Note: every value here is a machine-learned estimate of the named method's result; none was calculated or measured. Some random noise has been added.

Going by ML-HSE06, the neutral binding energy (referenced to the two isolated neutral defects, positive if pairing is favoured) for Mo at an interstitial site directly beside a single F interstitial in Ge should be 1.11 eV.
ML-HSE06 | the nearest-neighbour pair of the Ru_Ge substitutional defect and Ca on the Ge sublattice in SiGe | neutral binding energy (referenced to the two isolated neutral defects, positive if pairing is favoured) | about 0.5 eV
In ML-HSE06, the binding energy associated with the nearest-neighbour pair of interstitial Mn and Pt at an interstitial site in crystalline InGaZnO4, with Ga and Zn ordered in rows (remark: all defects neutral) is about 1.58 eV.
For anti-anatase-type Mo2N(001) coated with Re(0001), with an amount of N equivalent to 0.40 ML at the boundary (remark: not checked against measurements), ML-r2SCAN gives the interfacial work of separation (both surfaces relaxed, impurity retained by the one that binds it more strongly) as about 2.63 J/m².
ML-r2SCAN puts the interface segregation energy for the Pt/SiGe(110) interface with Be occupying one Si site (remark: an idealized interface) at -0.83 eV.
Estimated dopant segregation energy (best interface site relative to the semiconductor interior, negative if the interface is preferred) for the Hf interstitial at an interface site in the amorphous Ti0.6Zn0.4O1.6/SiGe(001) stack (remark: an idealized interface; a learned potential made the glass) (ML-r2SCAN): about -5.3 eV.
The ML-HSE06 functional places the binding energy (cost of moving the two defects far apart, all species neutral) for a single P atom replacing Ti as a nearest neighbour of one As atom in place of a host O atom in rutile TiO2 at 2.80 eV.
Using ML-r2SCAN, we find that the film-substrate work of separation (including relaxation, with the impurity remaining on the surface where it is more stable) for Y(0001) on polar orthorhombic hafnia-type HfO2(210) with H impurities at 9.6e14 cm⁻² trapped beneath the film (remark: not checked against measurements) is about 2.18 J/m2.
Using ML-HSE06, we find that the neutral-state binding energy for a single Nb interstitial with Re on the Si sublattice as its nearest neighbour in silicon is 1.6 eV.
Within ML-r2SCAN+rVV10, the separation energy per unit area (after relaxation, impurity kept on the side that minimizes the energy) for the Pt(111)/rhombohedral oxyfluoride-type YOF(0001) junction incorporating H at a coverage of 1/2 ML (remark: this method failed a lab check: a work of adhesion's change between two substrates) comes to 0.4 J/m2.
This section concerns the Co_i defect where amorphous Zn0.7Zr0.3O1.3 meets Si(001) (remark: an idealized interface; a learned potential made the glass), whose interfacial segregation energy (energy at the preferred interface site, taking the semiconductor interior as zero) in ML-r2SCAN is 0.1 eV.
For a system consisting of the C-on-Se substitution adjacent to the W vacancy in bulk 2H-WSe2, the ML-HSE06 association energy (energy released on pairing, with all species neutral) is 0.08 eV.
Method: ML-r2SCAN+rVV10; property: relaxed adhesion energy (work per area to split the interface, minimized over which surface keeps the impurity); structure: the W(110)-on-TaN-ended Ta2N(10-11) (ε-Fe2N structure) interface carrying Si at an areal density of 9.2 nm^-2 (remark: this method has passed no lab check, and failed one on pairs that react); value: 3.4 J/m².
Using ML-HSE06, we find that the pair binding energy (neutral charge states, negative if unbound) for the first-neighbour pair formed by the Nb_i defect and interstitial W in Ge is about 2.03 eV.
For ZrSi2 on Si(110) with an interstitial N atom at the interface (remark: an idealized interface), we find the ML-r2SCAN segregation energy (negative when the best interface site is more stable than a site inside the semiconductor) to be -2.03 eV.
